These calculated values have been blurred a little, so none is exact

monoclinic HfO2 (space group P21/c), F substituting for O in the first coordination shell of Lu at a site normally held by Hf
functional: approximate HSE06
E(+1/0) − E_VBM: -0.03 eV

rutile GeO2 (space group P42/mnm), Sb atom occupying a Ge site beside Ga on the Ge site
functional: approximate HSE06
binding energy with pair and constituents neutral: 4.52 eV

monoclinic ZrO2 (space group P21/c), Mg on Zr's site next to a vacancy of O
functional: approximate HSE06
CBM-referenced depth of ε(-1/-2): 0.42 eV